Predictions of a model fitted to DFT for known or invented materials (not calculations).

We ran ML-r2SCAN+rVV10 on amorphous Hf85Si15 oxynitride with 48% N (remark: a learned potential made the glass) and found that its density ρ is 9.1 g/cc.